Properties predicted by machine learning for real and hypothetical materials (not simulated directly):

1. Ti2O3(0001) [R-3c]/MnPd(110) [P4/mmm] interface: ML-r2SCAN+rVV10 contact potential -0.7 eV
2. FeAl6(111) [Cmcm]/Cu(100) [Fm-3m] interface, fit 4: ML-r2SCAN+rVV10 contact potential -0.3 eV
3. P63/mmc Ti2GaC(0001) on Im-3m Na(111): ML-r2SCAN+rVV10 contact potential 2.1 eV
4. Ta5B6(010) [Cmmm]/NbAs(101) [I4_1md] interface: ML-r2SCAN+rVV10 contact potential 0.9 eV
5. Cu3Al(100) [Pmmn]/Ta2C(0001) [P-3m1] interface: ML-r2SCAN+rVV10 contact potential -0.1 eV
6. Cu3Ge(001) [Pmmn]/Ta(110) [Im-3m] interface: ML-r2SCAN+rVV10 contact potential -0.3 eV
7. TmIn3(100) [Pm-3m]/CrO2(100) [P4_2/mnm] interface: ML-r2SCAN+rVV10 contact potential -2.9 eV
8. HoMg(100) [Pm-3m]/NbC(100) [Fm-3m] interface: ML-r2SCAN+rVV10 contact potential -0.6 eV
9. P63/mmc Mg(0001) on I41md VP(101), fit 3: ML-r2SCAN+rVV10 contact potential -1.0 eV
10. Ag3Sn(001) [Pmmn]/TiAl(110) [P4/mmm] interface: ML-r2SCAN+rVV10 contact potential 0.2 eV
11. Al(100) [Fm-3m]/Li(100) [Im-3m] interface: ML-r2SCAN+rVV10 contact potential 1.3 eV
12. TaO2(100) [P4_2/mnm]/Ni3C(10-14) [R-3c] interface: ML-r2SCAN+rVV10 contact potential 0.1 eV
13. Ta(100) [Im-3m]/HfW2(110) [Fd-3m] interface: ML-r2SCAN+rVV10 contact potential -0.2 eV
14. Cmcm HfSi2(021) on Fm-3m Cu(110), fit 4: ML-r2SCAN+rVV10 contact potential 0.4 eV
15. I4/mcm Ni2B(101) on P-6m2 MoC(10-10), fit 2: ML-r2SCAN+rVV10 contact potential -0.4 eV
16. NiSi(111) [Pnma]/PtAl(100) [P2_13] interface: ML-r2SCAN+rVV10 contact potential 0.0 eV